Estimated by a model fitted to DFT

| Crystal | System | Functional | Remark | Result |
|---|---|---|---|---|
| 4H-SiC | In on Si's site next to O on C's site | ML-HSE06 | shallow levels aren't counted | +1/0 ionization level above the VBM 2.58 eV |
| monoclinic HfO2 | nearest-neighbor pair of strontium substituting for hafnium and substitutional iodine on the oxygen sublattice | ML-predicted HSE06 | - | binding energy of the complex formed via I_O(+1) + Sr_Hf(-2) → I_O–Sr_Hf(-1) 1.22 eV |